These calculated values have been blurred a little, so none is exact

Interstitial O carrying total charge -2 in zinc-blende ZnTe was studied in approximate HSE06, where its kinetic barrier to long-range diffusion (in all three dimensions) equals 1.6 eV. S on Si moving with a neighbouring V_Si, q = +1 in 4H-SiC (unpaired electrons: 1) was studied in approximate HSE06, where its migration enthalpy (within the (0 0 1) plane) equals 5.76 eV. Within approximate r2SCAN, mobile interstitial Be carrying total charge +2 in Ge (diamond-cubic) is found to have a diffusion barrier (in all three dimensions) of 0.25 eV. Within approximate DFT (r2SCAN), vanadium diffusing interstitially in zincblende zinc sulfide (q=+2, unpaired electrons: 3) (remark: By the program's test, r2SCAN's top is a crossing of two electronic states, and not a smooth saddle) is found to have a 3D migration energy barrier Em of 1.38 eV. N migration by the vacancy mechanism in Al2O3 [R-3c] (corundum, on O's site, paired with a vacancy of O, charge +1) was studied in approximate HSE06, where its migration enthalpy (in all three dimensions) equals 2.62 eV. Within approximate HSE06, Si on interstitial sites, q = +4 in Y2O3 (bixbyite) is found to have an energy barrier for diffusion (excluding formation) (in all three dimensions) of 3.25 eV. Sb in interstitial configuration carrying total charge +3 in BeO (wurtzite) was studied in approximate HSE06 (remark: In r2SCAN a form with the displaced host atom further from the guest, or the host further rearranged, lies up to 0.1 eV below the lowest compact form), where its diffusion barrier (in all three dimensions) equals 2.16 eV. As on interstitial sites, q = -1 in Sc2O3 (bixbyite) was studied in approximate r2SCAN, where its rate-limiting migration barrier (in all three dimensions) equals 1.06 eV. Pt migration by the interstitial mechanism in LiTaO3 [R3c] (rhombohedral, charge 0) was studied in approximate r2SCAN, where its kinetic barrier to long-range diffusion (along [2 1 1]) equals 0.86 eV. P migration by the interstitial mechanism in BN [P63/mmc] (hexagonal, charge +1, unpaired electrons: 2) was studied in approximate r2SCAN, where its migration barrier (within the (0 0 1) plane) equals 0.01 eV. Vacancy-assisted Y on Ga sites (with V_Ga) in charge state -3 in GaAs (zinc-blende) was studied in approximate r2SCAN, where its migration barrier (in all three dimensions) equals 2.45 eV. Interstitially diffusing Ti with charge 0 in Si (diamond-cubic, unpaired electrons: 2) was studied in approximate r2SCAN, where its migration barrier (in all three dimensions) equals 2.2 eV. The +2 state of Sn(i) in rock-salt MgO was studied in approximate HSE06, where its migration energy (in all three dimensions) equals 1.65 eV. Within approximate r2SCAN, the +1 state of interstitially diffusing Li in polar orthorhombic HfO2 is found to have a diffusion barrier (along [0 0 1]) of 1.59 eV. Within approximate r2SCAN, Si substituting Ru and migrating via a Ru vacancy in Ru [P63/mmc] (hcp) is found to have a hopping barrier for long-range diffusion (in all three dimensions) of 1.61 eV. Within approximate HSE06, the H interstitial, q = -1 in ZnSe [F-43m] (zinc-blende) is found to have a diffusion barrier (in all three dimensions) of 1.31 eV.